Within ML-DFT-r2SCAN, CdI2-type Zn(OH)₂ is found to have a r2SCAN-calculated ε_inf of 3.06. The (011) face of CaPt₅Sn₂ (Immm) was studied in an ML model of the study of adsorption in HSE06+D4 (starting from r2SCAN's structures), where its E_ads of COOH (HSE06+D4) equals -1.73 eV. The (111) face of Zn₂Ge₂Sb₃P (C2) was studied in ML-r2SCAN+rVV10, where its surface energy γ equals 0.74 J/m2. Within ML-DFT-r2SCAN, the (001) face of SmHf₄C₆ (Cmcm) is found to have a surface energy γ of 1.92 J/m2. In0.375Ga0.625As/AlAs0.6875Sb0.3125 on InP(001) was studied in ML-HSE06 with spin–orbit coupling (remark: this method failed a lab check), where its ΔE_v (In₀.₃₇₅Ga₀.₆₂₅As relative to AlAs₀.₆₈₇₅Sb₀.₃₁₂₅) equals 0.17 eV. Within ML-r2SCAN+rVV10, a neutral Se vacancy in BaCdGa3GeSe8 (Ama2) (Se-rich) is found to have an E_form of 1.47 eV. Within ML-DFT-r2SCAN, amorphous As33Ge22Te45 (remark: a learned potential made the glass) is found to have a static k value of 21.1. Within ML-r2SCAN+rVV10, the (010) face of TiPd₆Al₅ (Immm) is found to have a surface energy γ of 1.65 J/m2. Within ML-DFT-r2SCAN, amorphous Si35La32Al33 oxide (remark: a learned potential made the glass) is found to have a formation energy of -3.28 eV atom⁻¹. the palladium monotelluride–In₂AsP(001) interface was studied in ML-DFT-r2SCAN, where its areal energy density of the interface equals 0.55 J/m2. RaPbSi2O6 (Cmcm) was studied in ML-DFT-r2SCAN, where its hole effective mass equals 3.9 m_0. MnCd2In4Pb2 (C2/m) was studied in ML-DFT-r2SCAN, where its estimated E_g equals 0.00 eV. Within ML-DFT-r2SCAN, the (010) face of LaTbO₃ (Cmc2₁) (from the bulk band edges) (remark: 4f levels left out) is found to have an ionization potential of 5.31 eV. Within ML-DFT-r2SCAN, Na₂HfAg₃SbS₆ (P2₁/c) (remark: without LO-TO splitting) is found to have a highest Γ-point phonon frequency of 323 cm^-1. Within ML-DFT-HSE06, Cu₁₂Ga₅Al₇Te₂₄ (P1) is found to have an estimated E_g of 1.52 eV. barium telluride (100) with a Ta₂AlC(0001) overlayer was studied in ML-r2SCAN+rVV10 with HSE06 band edges (remark: this method failed a lab check), where its n-type barrier height equals 0.02 eV. A Cl-for-S substitution in AuAsS (Pca2₁) (at the chemical potential limit most favorable to the defect) was studied in ML-r2SCAN+rVV10 with HSE06 band edges (remark: further charges may be stable), where its defect formation energy at mid-gap equals 1.44 eV. the a-HfSiO₄/crystalline Nb₃Ru interface was studied in ML-DFT-r2SCAN (remark: a learned potential made the glass; this method failed a lab check), where its effective work function (EWF) equals 4.18 eV. Tl2AsF6 (P21/c) was studied in ML-DFT-r2SCAN, where its hole effective mass equals 4.7 m_0. Within ML-r2SCAN+rVV10, a neutral Ru vacancy in Y4MgRuIr4 (P4mm) (Ru-rich) is found to have an E_form of 0.53 eV. Within ML-DFT-HSE06, an O vacancy in FeVO₄ (I4₁/amd) (remark: further charges may be stable) is found to have a transition level ε(0/+1) measured from the VBM of 3.04 eV. K₁₂Na₈H₅O₁₀F₅ (C2/c) was studied in ML-r2SCAN+rVV10, where its hole effective mass equals 22.7 m_0. Within ML-DFT-HSE06, the (010) surface of La2NBr3 (Ibam) (from the bulk band edges) is found to have an ionization potential of 6.86 eV. Within ML-DFT-HSE06, K₂Ra₄Hf₄Se₄S₉ (I4/mmm) is found to have an estimated E_g of 1.24 eV. F on S's site in BaS (Fm-3m) was studied in ML-r2SCAN+rVV10 with HSE06 band edges (remark: further charges may be stable), where its transition level ε(0/+1) measured from the VBM equals 3.06 eV. the Ni(H) alloy at 800 K was studied in ML-DFT-r2SCAN, where its free energy of solute segregation to grain boundaries equals -0.27 eV. Within ML-r2SCAN with HSE06 band edges, the HfRh–aluminum arsenide (001) interface (remark: this method failed a lab check) is found to have an n-type barrier height of 0.76 eV. The (010) face of MnFeGe (Fmmm) was studied in ML-DFT-r2SCAN, where its work function equals 4.35 eV. Within ML-r2SCAN+rVV10, BaIBr (Pnma) is found to have an elastic shear modulus of 12.9 GPa. Within ML-DFT-HSE06, LiBiO₂(OH)₂ (P2/m) is found to have an estimated E_g of 2.54 eV. Within ML-DFT-HSE06, Sr₄TiPbO₈ (C222) (remark: without LO-TO splitting) is found to have a highest Γ-point phonon frequency of 724 cm^-1. Within ML-DFT-r2SCAN, the (001) face of Na₄Pt₂Bi (Cmcm) is found to have a surface energy γ of 0.41 J/m2.